Surrogate-model predictions

1. CaO(100) (Fm-3m) covered by TaIr3(100) (Pm-3m): ML-estimated r²SCAN+rVV10 (remark: this method failed a lab check: work of separation) work of separation 1.38 J/m2
2. P63/mmc Ti(10-11) on R-3m Bi2Te3(0001): ML-estimated r²SCAN+rVV10 (remark: this method failed a lab check: work of separation) work of separation 2.29 J/m2
3. P63/mmc Ti3Al(10-10) on Fm-3m PbSe(110): ML-estimated r²SCAN+rVV10 (remark: this method failed a lab check: work of separation) work of separation 2.24 J/m2
4. I4/mmm Ca4Bi2O(001) on P42/mnm MgTa2O6(100): ML-estimated r²SCAN+rVV10 work of separation 0.97 J/m2
5. Au(110) (Fm-3m) covered by MgB2(10-10) (P6/mmm): ML-estimated r²SCAN+rVV10 work of separation 2.41 J/m2
6. HfB12(100) (Fm-3m) covered by W(100) (Im-3m): ML-estimated r²SCAN+rVV10 work of separation 5.47 J/m2
7. KDyS2(10-14) (R-3m) covered by NbRuSb(110) (F-43m): ML-estimated r²SCAN+rVV10 work of separation 0.96 J/m2
8. Pt(111) on N-ended Ta2N(−12−11) (ε-Fe2N structure): ML-estimated r²SCAN+rVV10 (remark: this method has passed no lab check, and failed one on pairs that react) work of separation 4.21 J/m2
9. TiSi2(021) (Cmcm) covered by Nb3Pt(110) (Pm-3n): ML-estimated r²SCAN+rVV10 work of separation 4.32 J/m2
10. NaBr(100) (Fm-3m) covered by TbNiSb(100) (F-43m): ML-estimated r²SCAN+rVV10 work of separation 0.49 J/m2
11. CsF(100) (Fm-3m) covered by Co(110) (Fm-3m): ML-estimated r²SCAN+rVV10 (remark: this method failed a lab check: work of separation) work of separation 0.42 J/m2
12. SnTe(110) (Fm-3m) covered by La2Zr2O7(110) (Fd-3m): ML-estimated r²SCAN+rVV10 work of separation 0.46 J/m2
13. Sb(0001) in contact with SiO2(001) (α-cristobalite type): ML-estimated r²SCAN+rVV10 (remark: this method failed a lab check: a work of adhesion's change between two substrates) work of separation 0.81 J/m2
14. Ta2Se(001) (P4/nmm) covered by Ti8C5(01-15) (R-3m): ML-estimated r²SCAN+rVV10 work of separation 1.14 J/m2
15. SrHg(100) (Pm-3m) covered by TaMoN(001) (P4/nmm): ML-estimated r²SCAN+rVV10 work of separation 1.39 J/m2
16. Pd7Se4(100) (P21212) covered by Ti(0001) (P63/mmc): ML-estimated r²SCAN+rVV10 work of separation 4.12 J/m2
17. Pb(100) (Fm-3m) covered by Mo(100) (Im-3m): ML-estimated r²SCAN+rVV10 work of separation 2.68 J/m2
18. FePt(001) (P4/mmm) covered by CoPt(101) (P4/mmm): ML-estimated r²SCAN+rVV10 work of separation 4.78 J/m2
19. Rh(111) (Fm-3m) covered by TaSe3(001) (P21/m): ML-estimated r²SCAN+rVV10 work of separation 1.89 J/m2
20. CaAg(001) (Cmcm) covered by Co2FeSi(110) (Fm-3m): ML-estimated r²SCAN+rVV10 work of separation 2.36 J/m2
21. Sn(100) in contact with In2O3(01−12) (corundum type): ML-estimated r²SCAN+rVV10 (remark: this method failed a lab check: a work of adhesion's change between two substrates) work of separation 1.16 J/m2
22. MgWO4(110) (P2/c) covered by Be(10-10) (P63/mmc): ML-estimated r²SCAN+rVV10 (remark: this method failed a lab check: work of separation) work of separation 1.2 J/m2
23. Ce(111) in contact with TiO2(001) (anatase type): ML-estimated r²SCAN+rVV10 (remark: this method failed a lab check: a work of adhesion's change between two substrates) work of separation 2.38 J/m2
24. Ag2SiO3(010) (P212121) covered by Ni3C(01-12) (R-3c): ML-estimated r²SCAN+rVV10 (remark: this method failed a lab check: work of separation) work of separation 2.44 J/m2